# Output of a DFT surrogate

NaPF₆ (sodium hexafluorophosphate) (#225) by ML-r2SCAN → m_e* 0.70 mₑ